Surrogate-model predictions

## zircon-type HfSiO₄(110)/cubic Li₃Sb(100) interface
ML-estimated r²SCAN+rVV10 results
W_sep: 0.76 J/m2

## γ′-Cu₃Al(001)/tetragonal GeO₂(100) interface
ML-estimated r²SCAN+rVV10 results
remark: this method failed a lab check: work of separation
W_sep: 1.1 J/m2

## C2/c ZrMo2O8(001) on Pnnm InS(100)
ML-estimated r²SCAN+rVV10 results
W_sep: 0.36 J/m2

## interface between Ir(001) and NiSi(011) (MnP structure)
ML-estimated r²SCAN+rVV10 results
remark: this method has passed no lab check, and failed one on pairs that react
W_sep: 4.81 J/m2

## tetragonal FePt(001)/anti-Ruddlesden-Popper Ca₄P₂O(001) interface
ML-estimated r²SCAN+rVV10 results
remark: this method failed a lab check: work of separation
W_sep: 1.75 J/m2

## cubic NiAl(110)/orthorhombic Ag₂BaSnS₄(001) interface
ML-estimated r²SCAN+rVV10 results
remark: this method failed a lab check: work of separation
W_sep: 1.07 J/m2

## orthorhombic SrCaGe(001)/monoclinic InTaO₄(010) interface
ML-estimated r²SCAN+rVV10 results
W_sep: 1.62 J/m2

## orthorhombic YSi(010)/D03 Fe₃Al(110) interface
ML-estimated r²SCAN+rVV10 results
W_sep: 2.55 J/m2

## interface between Ag(001) and Si₃N₄(0001) (α-silicon nitride structure)
ML-estimated r²SCAN+rVV10 results
remark: this method failed its lab check
W_sep: 0.96 J/m2

## D022 NbGa₃(001)/tetragonal HfH₂(112) interface
ML-estimated r²SCAN+rVV10 results
W_sep: 2.32 J/m2

## NaCl-type ErAs(100)/cubic SrSe(100) interface
ML-estimated r²SCAN+rVV10 results
remark: this method failed a lab check: work of separation
W_sep: 0.53 J/m2

## cubic Laves phase ScNi₂(111)/tetragonal Ni₃P(110) interface
ML-estimated r²SCAN+rVV10 results
W_sep: 3.44 J/m2

## rhombohedral Pt₃Te₄(0001)/tetragonal CuAlS₂(110) interface
ML-estimated r²SCAN+rVV10 results
remark: this method failed a lab check: work of separation
W_sep: 0.31 J/m2

## cubic PdCu₃(110)/spinel Ag₂MoO₄(110) interface
ML-estimated r²SCAN+rVV10 results
remark: this method failed a lab check: work of separation
W_sep: 1.95 J/m2

## trigonal GaAsO₄(0001)/rhombohedral YOF(0001) interface
ML-estimated r²SCAN+rVV10 results
W_sep: 0.92 J/m2

## monoclinic Nb₂Se(001)/face-centered cubic Ag(111) interface
ML-estimated r²SCAN+rVV10 results
W_sep: 1.26 J/m2